# Estimates from a network trained on simulations for possibly hypothetical materials

K3Nb2O4 in P-3m1 | ML-r2SCAN+rVV10 | magnetic moment 0.000 μ_B/atom
NdMgSb2 in Pbcm | ML-r²SCAN | mean interband ε″ (800–2500 nm) 16.3
V2Fe5GeB2 in P4/mbm | ML-r²SCAN | maximum local magnetic moment 0.87 μ_B
KCuBr4 in Cmm2, T/K = 300 | ML-r2SCAN+rVV10 | lattice thermal conductivity (kL) 0.44 W/mK
Li4CaTm2O8 in Pnma | ML-r²SCAN | Young's modulus E 165 GPa
TiNbNiAu in P4mm | ML-r²SCAN | unscreened Drude plasma energy 4.25 eV
CoMnAs2 in Pmn21 | ML-r²SCAN | TD 385 K
Si2Pd9AuN3 in Amm2 | ML-r²SCAN | longitudinal sound velocity vL 4.81 km s⁻¹
DyOs4O4Si5 in I4/mmm | ML-r²SCAN | longitudinal sound velocity vL 5.85 km s⁻¹
BaSb2O4 in P21/c, O-site N (N_O), at the allowed chemical potentials that minimize its formation energy | ML-r2SCAN with HSE06 band edges (remark: further charges may be stable) | formation energy (charge +1, Fermi level at VBM) 2.24 eV
CdGe3O8 in Immm | ML-r2SCAN shifted to the HSE06 gap | 589 nm birefringence 0.135
KRbGeO3 in Pna21 | ML-r²SCAN | effective mass of the electron polaron 0.92 m0
BaLaGa3O7 in Cmm2 | ML-r²SCAN | maximum harvesting FOM (e31,f)²/(ε_0ε_r) 3.80 GPa
MgNiRh4In2 in P4/mmm | ML-r²SCAN | imaginary part of the interband dielectric function at 5 eV 5.45
BaTi2Al9Rh3O23 in C2 | ML-r2SCAN+U shifted to the HSE06 gap | ideal solar cell efficiency η (thickness L = 0.5 μm, direct absorption) 1.3 %
Cu2MoO4(CrO3) in P21/c | ML-r2SCAN+rVV10 | stiffness coefficient c44 31.8 GPa